Surrogate-model predictions for real and hypothetical materials (not first-principles results):

| Crystal | Space group | Functional | Result |
|---|---|---|---|
| orthorhombic Ti6Mn4Nb3Rh | Amm2 | ML-DFT-r2SCAN | spin polarization of the current -3 % |
| RuIrBr6 | R-3 | ML-r²SCAN shifted to the HSE06 gap | predicted optical absorption onset relative to Eg 0.086 eV |
| La2V5Sb3 | Cmcm | ML-r²SCAN+rVV10 | ΘD from the first moment of the phonon DOS 301 K |
| trigonal KMgCrBr6 | P-31c | ML-r²SCAN+U shifted to the HSE06 gap | direct absorption edge (α = 1 μm⁻¹) 3.39 eV |
| tetragonal ordered Ba0.5Ca0.5MoO4 | I-4m2 | ML-DFT-r2SCAN | electron Fröhlich coupling constant 4.3 |
| CaIrAgLa2 | I-4m2 | ML-DFT-r2SCAN | imaginary part of the dielectric constant due to interband transitions at 3 eV 10.8 |
| cubic Hf6AuAl | Pm-3 | ML-DFT-r2SCAN | imaginary part of the dielectric constant due to interband transitions at 2 eV 27.5 |
| Cmcm CaSO4(001) on P-3m1 CaMg2As2(10-11), fit 2 | - | ML-r²SCAN+rVV10 | interface dipole Δ -0.29 eV |
| trigonal Mg2Cr3Sn | P-3m1 | ML-DFT-r2SCAN | imaginary part of the dielectric constant due to interband transitions at 1.25 eV 25.1 |
| Zr4Ti2Mg3C3 | C2/c | ML-DFT-r2SCAN | Fermi velocity vF (rms) 2.71 ×10⁵ m/s |
| orthorhombic Fr2NaH3 | Cmcm | ML-r²SCAN+rVV10 | energy separation to the next conduction band 0.29 eV |
| LiVCoAl | F-43m | ML-DFT-r2SCAN | largest thin-film piezoelectric coefficient e31,f 1.30 C m⁻² |